Estimates, from a fitted model

ML-estimated a-axis lattice constant [Å]
Sr2TbBiO6 (Fm-3m) | 7.23
Mn0.9Fe0.1TiO3 (R-3, #148) | 5.168
Zr2ClSe (P63/mmc, #194) | 3.562
K3YbS4 (P-43m, #215) | 7.00
K2Mg3SnF12 (R-3, #148) | 6.99
Ti0.75Mn0.145Sn0.25Se2 (P-3m1) | 4.569
Hf0.34Ti0.66NiSn (F-43m, #216) | 6.096
Gd3Co29Si4Rh10 (P4/nmm, #129) | 8.84
TiCoHg2 (F-43m, #216) | 6.75
GdY2ClO4 (P4/mmm) | 4.465
Ba6Ti4Ga2O17 (P63/mmc, #194) | 5.627
SnNCl (R-3m, #166) | 3.749
Zr6.22Mn0.7227Fe0.0073Te2.05 (P-62m, #189) | 8.08
Ce3Al2Pt6 (Im-3m) | 8.81
Eu2Mg3Cu9Sb7 (P-6, #174) | 9.25
SrY9Ni2 (P6/mmm, #191) | 10.65
Ca5Mg3Fe (P63/mcm, #193) | 9.35
RbLiSe2O7 (R-3m, #166) | 7.08
EuZn3P3 (P63/mmc, #194) | 4.113
LaCo3B2 (P6/mmm, #191) | 5.072
EuFe2As1.5P0.5 (I4/mmm, #139) | 3.953
TbB2Fe3 (P6/mmm, #191) | 5.148
GdCoPt (P-62m) | 7.10
CeCo11Cr (I4/mmm, #139) | 7.96